Approximate values from a learned model for materials that may not exist

When Pt2Y2Ge [C2/c] is calculated with ML-r2SCAN meta-GGA, the E_coh is 5.91 eV per atom.